Learned estimates of DFT results (not simulated directly).

[ML-r²SCAN+rVV10] 1L SnS₂/Rh(111) interface: unrelaxed work of separation = 3.2 J/m²
[ML-r²SCAN+rVV10] 1L TiS₃/ZrTe₂ interface: unrelaxed work of separation = 0.3 J/m²
[ML-r²SCAN+rVV10] 1L α-In₂Se₃ (tetrahedral In down)/Ru(10-11) interface: unrelaxed work of separation = 4.2 J/m²
[ML-r²SCAN+rVV10] 1L PtS₂/AuIn₂(111) interface: unrelaxed work of separation = 0.6 J/m²
[ML-r²SCAN+rVV10] 1L SnS₂/VSe₂ interface: unrelaxed work of separation = 0.2 J/m²
[ML-r²SCAN+rVV10] 1L ZrS₂/Cu(111) interface: unrelaxed work of separation = 1.2 J/m²
[ML-r²SCAN+rVV10] 1L SnSe/Os(0001) interface: unrelaxed work of separation = 2.5 J/m²
[ML-r²SCAN+rVV10] 1L SnSe₂/1T-TaSe₂ interface: unrelaxed work of separation = 0.3 J/m²